Please note that all values here are machine-learned estimates of the indicated method's results, not actual calculations or measurements. Some random noise has been added.

In the case of the HfRh/Si(111) heterointerface hosting an extra Sc atom between lattice sites (remark: an idealized interface), the segregation energy (negative when the best interface site is more stable than a site inside the semiconductor) from ML-r2SCAN is -3.2 eV.
Question: For K(110) on B-ended Ta$_2$B(001) (CuAl2 type) with Cr at a coverage of 0.86 ML where the two meet (remark: this method has passed no lab check, and failed one on pairs that react), what is the separation energy per unit area (after relaxation, impurity kept on the side that minimizes the energy) in ML-r²SCAN+rVV10? Answer: about 1.4 J m-2.
For the Eb for neutral defects (energy released on pairing) for Al on Si's site next to N on Ge's site in zinc-blende SiGe (F-43m, an ordered alloy), the ML-HSE06 value is 2.0 eV.
Question: For a nearest-neighbor Sb_Ge–Nbᵢ pair in germanium, what is the binding energy (positive if they attract) (between neutral defects) in ML-HSE06? Answer: 0.80 eV.
The ML-r2SCAN value of the segregation energy (negative when the best interface site is more stable than a site inside the semiconductor) for the C_i defect at the plane of contact between K and Si(111) (remark: an idealized interface) is -1.5 eV.
The E_bind (isolated defects minus complex) for neutral pair from neutral constituents that ML-HSE06 assigns to the Pd_Si–Hf_i center in zinc-blende SiGe (ordered mixed crystal) is 2.3 eV.
For a system consisting of a Sc_Si-Br_Si pair in silicon, the ML-HSE06 pairing energy (positive means attraction) for neutral defects is 2.8 eV.
For a pair made of titanium replacing indium and the palladium interstitial in zinc-blende InP, ML-HSE06 gives the binding energy E_b (energy cost of separating the pair) for neutral defects as 1.0 eV.
ML-HSE06 predicts the association energy (energy released on pairing, with all species neutral) for an extra H atom on the monolayer and the Nb adatom on neighbouring sites in monolayer MoSe$_2$ to be 1.5 eV.
For Li at an interstitial site at the boundary between Ge(100) and a film of Y$_5$Si$_3$ (remark: an idealized interface), the minimum segregation energy (interface minus semiconductor interior, at the most favourable site) at the ML-r2SCAN level of theory is -0.7 eV.
For Ta-ended TaN(0001) (tungsten carbide structure) coated with Cr(110), with 9.4e14 H atoms per square centimetre at the boundary (remark: this method has passed no lab check, and failed one on pairs that react), ML-r²SCAN+rVV10 gives the interfacial work of separation (both surfaces relaxed, impurity retained by the one that binds it more strongly) as 3.6 J m-2.
Result for an interstitial Zn atom in the interfacial region of a-Al$_2$Hf$_2$O$_7$/Si(100) (remark: an idealized interface; a learned potential made the glass), ML-r2SCAN level, segregation energy per atom (most stable interface position minus a position inside the semiconductor): about -0.9 eV.
For a Cu–Fe defect pair (Cu_Mo–Feᵢ) in molybdenite (MoS₂) (P6₃/mmc), the binding energy Eb (positive means attraction) for neutral pair from neutral constituents expected from ML-HSE06 is 2.8 eV.
Note that the ML-r2SCAN dopant segregation energy for a single Sc interstitial placed at the Lu (hcp)-on-Si(111) interface (remark: an idealized interface) is about -2.8 eV.
Note on C on Ge's site next to interstitial H in diamond-cubic Ge (Fd-3m): binding energy (positive if they attract) (between neutral defects) with ML-HSE06 is 1.5 eV.
